Machine-learning estimates, not calculations

ML-r2SCAN+rVV10 gives tetragonal FePt(101) on top of cubic ScPt(111) a work of separation of 3.16 J m-2.
ML-r2SCAN+rVV10 gives Fm-3m PaAs(100) on I4/mcm Hf2Si(001) a work of separation of 2.99 J m-2.
ML-r2SCAN+rVV10 predicts that Fm-3m Au(111) on P-31m CdAs2O6(10-11) (remark: this method failed a lab check: work of separation) has a work of separation of 0.57 J m-2.
ML-r2SCAN+rVV10 predicts that tetragonal CuAl2(110) on top of phase III KNO3(11-20) (remark: this method failed a lab check: work of separation) has a work of separation of 1.22 J m-2.
ML-r2SCAN+rVV10 predicts that cubic ScAs(100) on top of D03 LaMg3(111) has a work of separation of 1.37 J m-2.
ML-r2SCAN+rVV10 predicts that orthorhombic Mg2SiO4(101) on top of orthorhombic CuSbS2(001) has a work of separation of 1.14 J m-2.
ML-r2SCAN+rVV10 predicts that fcc Au(111) on top of fcc Pb(111) has a work of separation of 1.73 J m-2.
ML-r2SCAN+rVV10 predicts that bcc Li(110) on top of trigonal CaI2(0001) (remark: this method failed a lab check: work of separation) has a work of separation of 0.21 J m-2.
ML-r2SCAN+rVV10 gives bcc Nb(110) on top of orthorhombic InGaN2(110) [wurtzite (10-10)] (remark: this method failed a lab check: work of separation) a work of separation of 3.06 J m-2.
ML-r2SCAN+rVV10 gives trigonal TiTe2(0001) on top of rhombohedral RbDyO2(10-11) (remark: this method failed a lab check: work of separation) a work of separation of 0.31 J m-2.
ML-r2SCAN+rVV10 predicts that P63/mmc MoTe2(0001) on P-3m1 SrMg2Sb2(0001) has a work of separation of 0.37 J m-2.
ML-r2SCAN+rVV10 predicts that cubic BaF2(110) on top of orthorhombic perovskite NaMgF3(001) has a work of separation of 0.51 J m-2.